Cd₈Te₇O (F4̄3m), tellurium-site antimony | an ML model of the study of a defect (r²SCAN, against HSE06's band edges) (remark: further charges may be stable) | E_form (mid-gap Fermi level, growth conditions favoring the defect): 1.06 eV
HgAgK₃Sb₂ (Pc), silver-site barium, in the growth regime where the defect forms most readily | ML-r²SCAN with HSE06 band edges (remark: further charges may be stable) | formation energy ΔEf with the Fermi level at the center of the bandgap: 1.87 eV
TlRe3Se4Cl2 (P-1), interstitial Ca, in the growth that favours it most | ML-r²SCAN+rVV10 with HSE06 band edges (remark: further charges may be stable) | formation energy ΔEf with the Fermi level at the center of the bandgap: 2.92 eV
AlCdSbSe (I2₁2₁2₁), selenium-on-cadmium antisite, in the growth regime where the defect forms most readily | ML-r²SCAN with HSE06 band edges (remark: further charges may be stable) | formation energy ΔEf with the Fermi level at the center of the bandgap: 2.34 eV